Estimates, from a fitted model

For each compound: ML-estimated band gap [electron-volts]; ML-estimated formation enthalpy [eV/at.]
Ba₄Er₂P₂Rh₂Se₁₅ 1.45, -1.4
CoKBr₃ 2.97, -1.3
Li₂SrGe₀.₉₅Ga₀.₀₅S₄ 3.69, -1.4
Ga₂Zn₂S₅ 3.15, -0.9
Nd₄Ti₀.₉₅Sn₀.₀₅Se₄O₄ 0.45, -2.9
Ca5SbN5 1.57, -0.9
Cs₀.₅K₀.₅Tl₀.₈₄Cl₃ 2.70, -1.5
Mg₂ZnSe₂.₈S₀.₂ 3.50, -1.3